Estimated by a model fitted to DFT

At the ML-predicted r2SCAN+rVV10 level, Fd3̄m ScNi₂ (110)/Fm3̄m RbCl (110) (remark: this method failed a lab check: work of separation) shows a separation work of 0.8 J/m^2.
According to ML-predicted r2SCAN+rVV10, Fm3̄m Ag (110)/I4/mmm SrGa₄ (112) has a separation work of 1.6 J/m^2.
According to ML-predicted r2SCAN+rVV10, P6₃/mmc SrIn₂P₂ (0001)/P6₃/mmc InSe (0001) has a separation work of 0.71 J/m^2.
According to ML-predicted r2SCAN+rVV10, Pm3̄m MgPd (110)/P4₂/mnm IrO₂ (100) has a separation work of 3.36 J/m^2.
At the ML-predicted r2SCAN+rVV10 level, I41/amd Sn(101) on Pm-3m TiTc(111) shows a separation work of 3.44 J/m^2.
According to ML-predicted r2SCAN+rVV10, Pmmn Cu₃Sn (100)/R3̄m KLuS₂ (101̄4) (remark: this method failed a lab check: work of separation) has a separation work of 0.53 J/m^2.
According to ML-predicted r2SCAN+rVV10, Pd (001) deposited on Sn-ended Ti₂SnC (0001) (211 MAX type) (remark: this method has passed no lab check, and failed one on pairs that react) has an ideal work of separation (W_sep) of 3.91 J/m^2.
According to ML-predicted r2SCAN+rVV10, R3̄m PtTe (0001)/Pm3̄m ScPt (111) has a separation work of 1.71 J/m^2.
At the ML-predicted r2SCAN+rVV10 level, Re (0001) deposited on SrF₂ (111) (fluorite type) (remark: this method failed a lab check: a work of adhesion's change between two substrates) shows an ideal work of separation (W_sep) of 0.47 J/m^2.
According to ML-predicted r2SCAN+rVV10, P3̄m1 SiTe₂ (0001)/P4₂/mnm MgF₂ (110) (remark: this method failed a lab check: work of separation) has a separation work of 0.21 J/m^2.
According to ML-predicted r2SCAN+rVV10, Pm3̄m Ni₃Ge (110)/Pnma Ni₂Si (001) has a separation work of 5.51 J/m^2.
At the ML-predicted r2SCAN+rVV10 level, P4/mmm PdHg (101)/P3̄m1 MgBr₂ (0001) (remark: this method failed a lab check: work of separation) shows a separation work of 0.29 J/m^2.
At the ML-predicted r2SCAN+rVV10 level, Li(110) on N-ended Ta2N(0001) (ε-Fe2N structure) (remark: this method has passed no lab check, and failed one on pairs that react) shows an ideal work of separation (W_sep) of 2.77 J/m^2.
At the ML-predicted r2SCAN+rVV10 level, P6₃/mmc V₂AlC (0001)/Pnma GeSe (100) (remark: this method failed a lab check: work of separation) shows a separation work of 2.86 J/m^2.
At the ML-predicted r2SCAN+rVV10 level, Pm3̄m Cu₃Au (111)/P4₂/mnm GeO₂ (101) (remark: this method failed a lab check: work of separation) shows a separation work of 1.34 J/m^2.
At the ML-predicted r2SCAN+rVV10 level, Fm3̄m YB₁₂ (110)/Pm3̄m YbHg (110) shows a separation work of 2.99 J/m^2.